Surrogate-model predictions

With ML-estimated HSE, we obtain for the hydrogen–fluorine complex (H<sub>i</sub>–F<sub>i</sub>) in diamond (carbon) (remark: shallow levels aren't counted) an acceptor ionization energy (-/0) of 3.65 eV.
With surrogate HSE, we obtain for the silicon–aluminum complex (Si<sub>N</sub>–Al<sub>Ga</sub>) in gallium mononitride (remark: shallow levels aren't counted) a (3+/5+) defect level above the top of the valence band of 0.17 eV.
Calculations on an interstitial vanadium atom paired with a tantalum substitutional on boron in hexagonal boron nitride with ML-predicted HSE (remark: shallow levels aren't counted) yield a (+/2+) defect level above the top of the valence band of 1.89 eV.
Calculations on Sc on Mg's site next to interstitial Be in MgO (space group Fm-3m) with ML-predicted HSE (remark: shallow levels aren't counted) yield a (+/3+) defect level above the top of the valence band of 4.65 eV.
Calculations on the nitrogen–silver complex (N<sub>O</sub>–Ag<sub>Si</sub>) in α-quartz silicon(IV) oxide with ML-predicted HSE (remark: shallow levels aren't counted) yield a (0/+) defect level above the top of the valence band of 2 eV.
Calculations on the chromium–arsenic complex (Cr<sub>i</sub>–As<sub>Si</sub>) in elemental silicon with ML-estimated HSE (remark: shallow levels aren't counted) yield a (+/2+) defect level above the top of the valence band of 0.61 eV.
Calculations on the sulfur–phosphorus complex (S<sub>F</sub>–P<sub>F</sub>) in calcium difluoride (space group Fm-3m) with ML-predicted HSE (remark: shallow levels aren't counted) yield a (5+/7+) defect level above the top of the valence band of 1.06 eV.
With ML-predicted HSE, we obtain for the oxygen–nitrogen complex (O<sub>Si</sub>–N<sub>C</sub>) in 4H-carborundum (space group P6<sub>3</sub>mc) (remark: shallow levels aren't counted) a (0/+) defect level above the top of the valence band of 2.1 eV.
With ML-HSE, we obtain for the vacancy–tin complex (V<sub>Ge</sub>–Sn<sub>Ge</sub>) in zinc-blende Si<sub>0.5</sub>Ge<sub>0.5</sub> (compositionally ordered alloy) (remark: shallow levels aren't counted) a (2-/-) defect level above the top of the valence band of 0.72 eV.
With surrogate HSE, we obtain for the lanthanum–boron complex (La<sub>In</sub>–B<sub>Ga</sub>) in indium gallium zinc oxide (space group P2/m) (compositionally ordered alloy) (remark: shallow levels aren't counted) a (+/2+) defect level above the top of the valence band of 0.03 eV.
Calculations on Y on Zr's site next to interstitial O in monoclinic ZrO2 (space group P21/c) with ML-estimated HSE (remark: shallow levels aren't counted) yield a (-/+) defect level above the top of the valence band of 1.24 eV.
With surrogate HSE, we obtain for Sr on La's site next to interstitial Li in hexagonal La2O3 (space group P-3m1) (remark: shallow levels aren't counted) a (2-/0) defect level above the top of the valence band of 5.17 eV.
Calculations on the tin–sodium complex (Sn<sub>Ge</sub>–Na<sub>Ge</sub>) in argutite (germanium(IV) oxide) with ML-predicted HSE (remark: shallow levels aren't counted) yield a (+/2+) defect level above the top of the valence band of 0 eV.
Calculations on an arsenic divacancy (V<sub>As</sub>–V<sub>As</sub>) in CuAu-type In<sub>0.5</sub>Ga<sub>0.5</sub>As (compositionally ordered alloy) with ML-HSE (remark: shallow levels aren't counted) yield a (+/2+) defect level above the top of the valence band of 0.5 eV.
With surrogate HSE, we obtain for a silver-vacancy complex (V<sub>Ge</sub>–Ag<sub>Ge</sub>) in germanium (remark: shallow levels aren't counted) a (3-/2-) defect level above the top of the valence band of 0.66 eV.
Calculations on the tungsten–germanium complex (W<sub>Al</sub>–Ge<sub>Al</sub>) in aluminium arsenide with estimated HSE (remark: shallow levels aren't counted) yield a (0/+) defect level above the top of the valence band of 1.59 eV.